# Properties predicted by machine learning for real and hypothetical materials (not calculations)

Calculations on CoGaS3 (R3m) with ML-HSE06 hybrid DFT yield an electronic contribution to the dielectric constant of 8.1.
With ML-r²SCAN+rVV10, we obtain for monolayer BiOBr on graphite a rigid work of separation of 0.26 J m-2.
With ML-r2SCAN meta-GGA, we obtain for H2NbSi (Amm2) a resistivity ρ at 300 K of 20.0 micro-ohm cm.
With ML-r2SCAN meta-GGA, we obtain for As2H3K8La2S3 (R-3m) a formation energy per atom of -1.11 eV atom⁻¹.
Calculations on Ge2MnPd6S3Se4 (Cm) with ML-r²SCAN+rVV10 yield a bulk modulus B_0 of 81 GPa.
Calculations on a film of monoclinic TaAs2(20-1) on skutterudite CoSb3(110) with ML-r²SCAN+rVV10 with HSE06 band edges (remark: this method failed a lab check) yield an n-type SBH of 0.60 eV.
With ML-r²SCAN+rVV10, we obtain for face-centered cubic Au(111) on top of monoclinic Pb2O3(100) (remark: this method failed a lab check) a work of separation of 0.75 J m-2.
Calculations on BiAl0.25Lu0.75O3/SrHfO3 on SrHfO3(001) with an ML model of a dielectric-dependent hybrid+SOC (remark: this method failed a lab check) yield a ΔE_c (SrHfO3 relative to BiAl0.25Lu0.75O3) of 1.75 eV.
Calculations on a (11-20)-oriented surface of C2N3Ti8 (R-3m) with ML-RPBE yield a ΔE_OH* (RPBE) of -2.41 eV.
With ML-HSE06 hybrid DFT, we obtain for B10N4O9 (P63/mmc) a predicted band gap of 6.21 eV.
With ML-r²SCAN with HSE06 band edges, we obtain for VB on AlGaN2(0001) (remark: this method failed a lab check) an n-type SBH of 1.40 eV.
Calculations on La2O12Pr4Ra3 (Pc) with ML-r²SCAN+rVV10, quasi-harmonic to first order yield a mean linear thermal expansion coefficient at 300 K from r2SCAN of 9.2 ppm/°C.
With an ML model of the study of adsorption in HSE06 (starting from r²SCAN+rVV10's structures), we obtain for the (001) surface of Li2Y3CuPd4Au3 (P-1) a CO adsorption energy (HSE06) of -0.99 eV.
Calculations on a (001)-oriented surface of Co2FeIn (Cmcm) with ML-RPBE yield a RPBE adsorption energy of N of -0.40 eV.
Calculations on C2CrFrO6 (R-3) with ML-PBEsol+U, on the structure from r²SCAN+U yield an electronic contribution to the dielectric constant of 3.33.
Calculations on interstitial Bi in BiScS3 (R3m) (in the growth that favours it most) with ML-r²SCAN+rVV10 with HSE06 band edges (remark: further charges may be stable) yield a defect formation enthalpy with the Fermi energy at midgap of 1.48 eV.
With ML-r2SCAN meta-GGA, we obtain for a (10-11)-oriented surface of Al6Ni7 (R-3m) a γ_surf of 1.99 J m-2.
Calculations on Sc2Zr3N6 (C2/m) with ML-r2SCAN meta-GGA yield a shear modulus μ of 132 GPa.
Calculations on ML SnO contacted by 1T-TaSe2 with ML-r²SCAN+rVV10 yield a rigid work of separation of 0.24 J m-2.
With ML-r2SCAN meta-GGA, we obtain for F6MgPd2 (P42/mnm) an electron effective mass of 5.1 mₑ.
Calculations on an InAs/Zn0.8125Cd0.1875Se0.5625Te0.4375 heterostructure, coherently strained to (110)-oriented AlP with ML-HSE06+SOC (remark: this method failed a lab check) yield a ΔE_c (Zn0.8125Cd0.1875Se0.5625Te0.4375 relative to InAs) of 0.77 eV.
Calculations on a crystalline Ag3Ni electrode on ZrO2, with 7 interfacial O atoms per nm² with ML-r2SCAN meta-GGA (remark: a learned potential made the glass) yield an unrelaxed work of adhesion of 2.78 J m-2.
Calculations on an InxGa1−xAs (x = 0.75)/InP heterostructure, coherently strained to (001)-oriented In0.5625Al0.4375P with ML-HSE06+SOC (remark: this method failed a lab check) yield a ΔE_c (InP relative to In0.75Ga0.25As) of 0.40 eV.
With an ML model of a learned potential, we obtain for non-crystalline Si0.74La0.26O1.16N0.474 a density (d) of 3.75 g/cm³.